Estimates, from a fitted model

compound | ML-estimated E_g [eV]
Sm$_{2.99}$Fe$_{0.01}$SbO$_{3}$: 0.92
SPtO (Pbca): 1.15
CsPbBr$_{2.75}$F$_{0.25}$: 2.37
FeGeH$_{6}$: 3.30
Zr$_{3}$RhSe$_{4}$S$_{5}$: 0.96
Cd4Rb0.4Tl1.6Cl3: 2.10
EuGe$_{0.05}$Sc$_{0.95}$CuS$_{3}$: 1.64
KAlSnS$_{4}$: 2.92
CdInSbO: 0.45
Ce$_{0.72}$Sm$_{0.28}$O$_{1.9}$: 3.14
PdSe$_{1.98}$Si$_{0.02}$O$_{5}$: 2.22
Tl$_{2}$Cd$_{0.02}$Hg$_{2.98}$S$_{4}$: 2.04
Re2Bi4O13: 2.22
KSnCl$_{3}$: 3.53
CeEuAgS$_{3}$: 1.90
Mn$_{0.6}$Ca$_{0.4}$Br: 3.66
ScIO: 3.38
CsY$_{7}$Se$_{11}$: 1.79
Cs$_{2.41}$Gd$_{2}$Cu$_{1.59}$Se$_{5}$: 1.98
Na$_{2}$Sn$_{0.18}$Si$_{1.82}$Hg$_{3}$S$_{8}$: 2.82
RbEuSiS$_{4}$: 1.77
W$_{0.8}$Ir$_{0.2}$S$_{2}$: 1.17
POsO: 1.66
CaCrS$_{4}$: 1.58